Estimated by a model fitted to DFT

Crystal; Case; Functional; Defect-pair binding energy for Ca_Hf(-2) + W_Hf(+2) → Ca_Hf–W_Hf(0) [eV]
polar orthorhombic HfO2; Ca_Hf-W_Hf complex; ML-HSE06; 0.98